Estimated by a model fitted to DFT

We ran ML-estimated r²SCAN+rVV10 on SrPd$_{5}$(10-10) (P6/mmm) on top of Ni$_{3}$N(0001) (P6$_{3}$22) and found that its work of interfacial separation is 3.8 J/m2.